{"formula": "P-6m2 NbN(10-10) on R-3c GaF3(01-12)", "xc": "ML-r2SCAN+rVV10 with HSE06 band edges", "remark": "this method failed a lab check", "electron barrier [eV]": 1.85}
{"formula": "orthorhombic PdSi (101) on a tetragonal HfO2 (001) substrate", "xc": "ML-r2SCAN+rVV10 with HSE06 band edges", "remark": "this method failed a lab check", "electron barrier [eV]": 1.77}
{"formula": "P4/mmm TiAl(110) on P-3m1 AgScSe2(10-14)", "xc": "ML-r2SCAN+rVV10 with HSE06 band edges", "remark": "this method failed a lab check", "electron barrier [eV]": 0.43}
{"formula": "WC-type ZrTe (11-20) on a rhombohedral YOF (0001) substrate", "xc": "ML-r2SCAN+rVV10 with HSE06 band edges", "remark": "this method failed a lab check", "electron barrier [eV]": 1.58}
{"formula": "rock-salt ThP (100) on a tetragonal BaTiO3 (100) substrate", "xc": "ML-r2SCAN+rVV10 with HSE06 band edges", "remark": "this method failed a lab check", "electron barrier [eV]": 0.10}
{"formula": "Fm-3m LaMg3(111) on Aea2 Si2CN4(100)", "xc": "ML-r2SCAN+rVV10 with HSE06 band edges", "remark": "this method failed a lab check", "electron barrier [eV]": 2.38}
{"formula": "cubic TiN (100) on a cubic ZrOS (100) substrate", "xc": "ML-r2SCAN+rVV10 with HSE06 band edges", "remark": "this method failed a lab check", "electron barrier [eV]": 0.79}
{"formula": "fcc Ni (111) on a rhombohedral RbSmSe2 (10-14) substrate, lattice match 2", "xc": "ML-r2SCAN+rVV10 with HSE06 band edges", "remark": "this method failed a lab check; 4f levels left out", "electron barrier [eV]": 0.65}